AgMg(110) on Sc2Si2O7(111) (thortveitite structure) | ML-r2SCAN+rVV10 (remark: this method failed a lab check) | work of separation (WoS): 0.89 J/m²